Rough figures, taken from calculations and perturbed at random.

With the approximate DFT (r2SCAN) functional, the Gibbs energy of GB segregation for nickel containing dissolved cobalt at 400 kelvin works out to about -0.04 eV.
Note that the approximate DFT (r2SCAN) Gibbs energy of GB segregation for iridium containing dissolved phosphorus at 800 kelvin is about -1.91 eV.
For a system consisting of Li in Cu at 800 K, the approximate DFT (r2SCAN) Gibbs energy of GB segregation is about -0.29 eV.
Approximate DFT (r2SCAN) Gibbs energy of GB segregation for P in Mo at 600 K: about -1.59 eV.
Applied to La in Al at 400 K, approximate DFT (r2SCAN) gives the Gibbs energy of GB segregation as -1.57 eV.
The Gibbs energy of GB segregation for In in Cu at 650 K, according to approximate DFT (r2SCAN), is about -0.73 eV.
For reference, the approximate DFT (r2SCAN) Gibbs energy of GB segregation for tungsten containing dissolved iridium at 600 kelvin is -1.72 eV.
For reference, the approximate DFT (r2SCAN) Gibbs energy of GB segregation for tantalum containing dissolved palladium at 600 kelvin is -0.57 eV.
The approximate DFT (r2SCAN) prediction for the Gibbs energy of GB segregation of Hf in Ti at 700 K is -0.22 eV.
For ruthenium containing dissolved molybdenum at 900 kelvin, approximate DFT (r2SCAN) gives the Gibbs energy of GB segregation as about 0.12 eV.
Within approximate DFT (r2SCAN), the Gibbs energy of GB segregation for nickel containing dissolved yttrium at 550 kelvin comes to -1.59 eV.
The approximate DFT (r2SCAN) value of the Gibbs energy of GB segregation for aluminum containing dissolved lithium at 800 kelvin is -0.35 eV.
